Sr5Ru2O9Br2 [P6_3/mmc, No. 194], at 300 K by ML-r²SCAN -> ω at 90% κ_ph accumulation 295 cm-1
MgMo3F20 [P2/m, No. 10], at 300 K by ML-r2SCAN+rVV10 -> ω at 90% κ_ph accumulation 218 cm-1
Mg2NiTa2O8 [C2/c, No. 15], at 300 K by ML-r2SCAN+U -> ω at 90% κ_ph accumulation 222 cm-1
Ra7CuSi9N17 [P31c, No. 159], at 300 K by ML-r²SCAN -> ω at 90% κ_ph accumulation 375 cm-1
AlBAs2O6 [Pnnm], at 300 K by ML-r2SCAN+U+rVV10 -> ω at 90% κ_ph accumulation 213 cm-1
GdHf6ScN6O6 [C2/c, No. 15], at 300 K by ML-r²SCAN -> ω at 90% κ_ph accumulation 213 cm-1
Cs3Na2SnAs3 [Cmce, No. 64], at 300 K by ML-r2SCAN+rVV10 -> ω at 90% κ_ph accumulation 77 cm-1
AgEr(PO4)F [C2/m, No. 12], at 300 K by ML-r²SCAN -> ω at 90% κ_ph accumulation 254 cm-1
Cs3ZnCdInSe5 [Pm, No. 6], at 300 K by ML-r2SCAN+rVV10 -> ω at 90% κ_ph accumulation 85 cm-1
BaZnCr2O8 [P-1, No. 2], at 300 K by ML-r²SCAN -> ω at 90% κ_ph accumulation 193 cm-1
Ca3Co2(SeO3)6 [R-3c, No. 167], at 300 K by ML-r²SCAN -> ω at 90% κ_ph accumulation 122 cm-1
Al4V2AsPO16 [Cm, No. 8], at 300 K by ML-r2SCAN+U -> ω at 90% κ_ph accumulation 245 cm-1
Zr4S5N2 [I4cm, No. 108], at 300 K by ML-r²SCAN -> ω at 90% κ_ph accumulation 159 cm-1
CsNdSe2 [R-3m], at 300 K by ML-r2SCAN+rVV10 -> ω at 90% κ_ph accumulation 98 cm-1
samarium tantalate [Pmmn, No. 59], at 300 K by ML-r²SCAN -> ω at 90% κ_ph accumulation 289 cm-1
Ag2CuAsS4 [I-4], at 300 K by ML-r²SCAN -> ω at 90% κ_ph accumulation 129 cm-1
MgMnAlO4 [Imma, No. 74], at 300 K by ML-r²SCAN -> ω at 90% κ_ph accumulation 267 cm-1
Li5GaO4 [Pbca], at 300 K by ML-r²SCAN -> ω at 90% κ_ph accumulation 150 cm-1
Li2BaTe2 [Pnma, No. 62], at 300 K by ML-r²SCAN -> ω at 90% κ_ph accumulation 78 cm-1
Ti2ON2 [Cmc2_1, No. 36], at 300 K by ML-r²SCAN -> ω at 90% κ_ph accumulation 260 cm-1
Si3P4 [P-43m], at 300 K by ML-r²SCAN -> ω at 90% κ_ph accumulation 207 cm-1
La3Y5HfO14 [P321, No. 150], at 300 K by ML-r²SCAN -> ω at 90% κ_ph accumulation 146 cm-1
Ga4V2O11 [P4/ncc], at 300 K by ML-r²SCAN -> ω at 90% κ_ph accumulation 213 cm-1
BiAs3O9 [P2_1/c, No. 14], at 300 K by ML-r²SCAN -> ω at 90% κ_ph accumulation 241 cm-1